Approximate values from a learned model for possibly hypothetical materials (not calculations)

- monoclinic Al4P2Se9(010) surface (C2/c): ML-r2SCAN+rVV10 ionisation energy 5.77 eV
- non-crystalline B22Co71Si7: ML-DFT (r2SCAN) (remark: a learned potential made the glass) density ρ 7.97 g/cm^3
- tetragonal MnS2O6 (P42/mnm): ML-r2SCAN+U (remark: without LO-TO splitting) highest Γ-point phonon frequency 1252 cm^-1
- trigonal FeAg2SiO4 (P-3m1), neutral oxygen-site vacancy (VO), in the oxygen-rich limit: ML-DFT (r2SCAN) defect formation energy 4.00 eV
- Ag2SeO4 (001) covered by TiO (20-1): ML-r2SCAN+rVV10 with HSE06 band edges (remark: this method failed a lab check) electron Schottky barrier 0.23 eV
- trigonal In8Al3As5P6 (P3m1): ML-r2SCAN and r2SCAN+rVV10 static dielectric constant 12.3
- MgSc2S4 (110) covered by Ni3Se2 (10-11): ML-r2SCAN+rVV10 with HSE06 band edges (remark: this method failed a lab check) electron Schottky barrier 0.67 eV
- tetragonal CuCaBN (P4/nmm): ML-DFT (r2SCAN) predicted electronic band gap 0.00 eV